Machine-learning estimates, not calculations

Compound, Theory, Remark, Ideal work of separation [J m⁻²]
R-3m Bi(01-15) on R-3m Sb(0001), ML-estimated r²SCAN+rVV10, -, 0.35
hexagonal TaB2(10-12) deposited on PbFCl-type BaHCl(001), ML-estimated r²SCAN+rVV10, this method failed a lab check: work of separation, 0.74
Pnnm In4Se3(010) on Pnma YCuS2(100), ML-estimated r²SCAN+rVV10, -, 0.52
ZrSi2-type HfGe2(010) deposited on paraelectric BaAl2O4(0001), ML-estimated r²SCAN+rVV10, this method failed a lab check: work of separation, 1.53
tetragonal ZrSiSe(001) deposited on hexagonal GaS(0001), ML-estimated r²SCAN+rVV10, this method failed a lab check: work of separation, 0.22
P4/mmm K2PdCl4(001) on I4/mmm CaO2(001), ML-estimated r²SCAN+rVV10, -, 0.21
P6/mmm ScB2(0001) on I4/mcm Mo2B(211), ML-estimated r²SCAN+rVV10, -, 6.08
tetragonal MoO2(001) deposited on bcc W(100), ML-estimated r²SCAN+rVV10, -, 4.09
Ti-terminated Ti2SC(0001) covered by Ti(0001), ML-estimated r²SCAN+rVV10, "this method has passed no lab check, and failed one on pairs that react", 4.22
hcp Er(10-10) deposited on cubic CoAl(110), ML-estimated r²SCAN+rVV10, -, 3.28
tetragonal Ta2Si(112) deposited on orthorhombic SrCaSn(001), ML-estimated r²SCAN+rVV10, this method failed a lab check: work of separation, 2.09
hexagonal Pd2Si(10-10) deposited on D022 NbGa3(101), ML-estimated r²SCAN+rVV10, -, 3.12
Imm2 Cu2GeTe3(121) on Pm-3m ZrIr3(111), ML-estimated r²SCAN+rVV10, -, 2.58
P-6m2 WN(10-12) on Fm-3m Ir(111), ML-estimated r²SCAN+rVV10, -, 5.43
I41md NbP(001) on P6/mmm LaZn5(10-10), ML-estimated r²SCAN+rVV10, -, 3.3
hexagonal Ru(0001) deposited on tetragonal TiH2(101), ML-estimated r²SCAN+rVV10, -, 3.8